Estimates, from a fitted model

ML-estimated Debye temperature [K]:
ZnAsNiF, 280
Pr(S3Ru)4, 400
Ta0.648Se0.162CoSb, 330
Mn(BiF4)F, 280
YRhGe, 340
GdNi2.83Fe0.17, 300
HoPtAs, 250
YbCo2Ge2, 310
ZrTaNbNi3, 290
K4Fe3Ag3S8, 210
CaPd2Pb, 180
BaCu3Ni, 220
TaTlSe2, 140
ZrAu0.158As1.422Se0.39, 330
O2FeBr, 270
EuSi12Os4, 440